Surrogate-model predictions

[estimated HSE06] monoclinic HfO2 (space group P21/c), Se on O's site next to a vacancy of Hf (remark: shallow levels aren't counted): (2-/4-) charge transition level above the VBM = 3.46 eV
[ML-predicted HSE06] low quartz (silica), (Beᵢ–Feᵢ) defect complex (remark: shallow levels aren't counted): (+/0) charge transition level above the VBM = 5.25 eV
[ML-estimated HSE06] 4H-silicon carbide, (Si_C–Te_C) defect complex (remark: shallow levels aren't counted): (2+/0) charge transition level above the VBM = 2.37 eV
[ML-HSE06] alpha-alumina (space group R3̄c), (Sn_Al–Nᵢ) defect complex (remark: shallow levels aren't counted): (+/0) charge transition level above the VBM = 2.91 eV